| Crystal | Symmetry | Case | Theory | Remark | Result |
|---|---|---|---|---|---|
| rhombohedral Pd3Ba2O8 | R-3m | - | ML-r2SCAN meta-GGA | - | hole effective mass mh* 2.51 m_0 |
| TbPt2Be2 | P4/nmm | - | ML-r2SCAN meta-GGA | - | intraband plasma frequency 4.71 eV |
| Ni alloyed with Nb (T = 700 K) | - | - | ML-r2SCAN meta-GGA | - | ΔG_seg (bulk → GB) -0.61 eV |
| orthorhombic BiLaSe3O10 | Pmn21 | Nb substitutional on La | ML-HSE06 hybrid DFT | further charges may be stable | (+1/0) CTL above the VBM 2.75 eV |
| P-S-Te-As glass (28 at.% S, 9 at.% Te and 8 at.% As, balance P) | - | - | ML-r2SCAN+rVV10 | a learned potential made the glass | mass density 3.04 g/cm³ |
| monoclinic Ir2Mg3Y2 | C2/m | - | ML-r2SCAN meta-GGA | - | bulk modulus B 79 GPa |
| cubic InNiZrLi | F-43m | neutral vacancy on the Li sublattice, Li-rich regime | ML-r2SCAN meta-GGA | - | formation energy E_f 1.12 eV |
| monoclinic TaScO4 | P21/c | native O interstitial, in the growth regime where the defect forms most readily | ML-r2SCAN with HSE06 band edges | further charges may be stable | midgap formation energy 2.56 eV |